{"compound": "rhombohedral intermetallic LaAu₄In₃", "space_group": "R3̄m, no. 166", "method": "ML-DFT-r2SCAN", "states at the Fermi level [per eV per atom]": 0.393}
{"compound": "orthorhombic intermetallic Ca₂Ni₄Mg₃", "space_group": "Cmce, no. 64", "method": "ML-DFT-r2SCAN", "interband ε2 (3 eV)": 9.8}
{"compound": "trigonal Cr₄KTe₇ (chromium potassium telluride)", "space_group": "P3̄m1, no. 164", "method": "ML-r2SCAN+rVV10", "resistivity times mean free path along worst axis [×10⁻¹⁶ Ω m²]": 186}
{"compound": "orthorhombic intermetallic Y₆Rh₅Ir", "space_group": "Cmmm, no. 65", "method": "ML-DFT-r2SCAN", "resistivity times mean free path along worst axis [×10⁻¹⁶ Ω m²]": 21.0}